Values estimated by a neural network for known or invented materials:

NaLa₁₂Ga₃Ni₈ [P4̄3m, cubic] was studied in ML-DFT-r2SCAN, where its imaginary part of the interband dielectric function at 1 eV equals 36.
ZrRhSn [P6̄2m, hexagonal] was studied in ML-DFT-r2SCAN, where its imaginary part of the interband dielectric function at 1 eV equals 19.